These notes report only estimates from a machine-learned model of what the named methods would give, not calculations or measurements. Some random noise has been added.

The short answer is that the ML-HSE06 pair binding energy for the 1NN complex of Ag at a site normally held by Zn with a single Mo interstitial in ZnTe (F-43m) (remark: all defects neutral) is 2.3 eV.
We consider an extra Li atom between lattice sites as a nearest neighbour of one Zn atom in an interstitial position in rhombohedral LaAlO3 (remark: all defects neutral), for which the ML-HSE06 defect-pair binding energy is 0.83 eV.
Here the defect binding energy (pair and separate parts all uncharged, positive means bound) for the nearest-neighbour pair of an interstitial Nb atom and substitutional Na on the In site in zinc-blende InP is given by ML-HSE06 as 2.8 eV.
For a defect pair in rhombohedral LaAlO3 with the La monovacancy next to one Cr atom in place of a host Al atom, we find the ML-HSE06 pair binding energy (energy of the isolated neutral defects minus that of the neutral pair) to be about 1.04 eV.
We consider P on the O sublattice directly beside a single Sb atom replacing O in rock-salt MgO, for which the ML-HSE06 neutral complex binding energy is 1.6 eV.
Result for the 1NN complex of the As_Si substitutional defect with Sb on the C sublattice in 3C-SiC (remark: all defects neutral), ML-HSE06 level, pairwise binding energy: 0.7 eV.
